# Output of a DFT surrogate for real and hypothetical materials

ML-r2SCAN+rVV10 run on 29Al₂O₃–40HfO₂–31SiO₂ glass (mol%) (remark: a learned potential made the glass) finished: volumetric mass density = 5.13 g cm⁻³
ML-r2SCAN+rVV10 run on bilayer RhSeCl (remark: this method failed a lab check) finished: separation work = 0.276 J/m2
ML-r2SCAN run on BiBr₄Li(112̄) slab [C2/m, monoclinic] finished: ionization energy = 6.97 eV
ML-r2SCAN+rVV10 with HSE06 band edges run on CoSi(100) on hexagonal BN(0001) (remark: this method failed a lab check) finished: n-type SBH = 2.76 eV
ML-r2SCAN run on LaMnN₁₀PZr₈ [P4/nmm, tetragonal] finished: predicted electronic band gap = 0.00 eV
ML-HSE06 with spin–orbit coupling run on Ga₀.₈₁₂₅Al₀.₁₈₇₅N/In₀.₁₂₅Al₀.₂₅Ga₀.₆₂₅N interface on GaN(0001) (remark: this method failed a lab check) finished: band offset CBM(In₀.₁₂₅Al₀.₂₅Ga₀.₆₂₅N) − CBM(Al₀.₁₈₇₅Ga₀.₈₁₂₅N) = -0.30 eV
ML-r2SCAN run on HfLaO₆Sb [P2₁/c, monoclinic] finished: G = 59 GPa
ML-r2SCAN+rVV10 run on Ca₂Si₃Th₂Y [Immm, orthorhombic] finished: predicted electronic band gap = 0.00 eV
ML-r2SCAN+rVV10 with HSE06 band edges run on CoSi₂(110) on AlAs(110) (remark: this method failed a lab check) finished: n-type SBH = 0.75 eV
ML-PBEsol run on GeMg₂Rh₂ [Immm, orthorhombic] finished: E_f = -0.50 eV atom⁻¹
ML-r2SCAN run on Ca₅Mg₄ [I4/mmm, tetragonal] finished: G = 12.4 GPa
ML-r2SCAN+rVV10 run on Sr(001) bonded to Ta₂Si(112) (remark: this method failed a lab check) finished: work of interfacial separation per unit area = 1.81 J/m2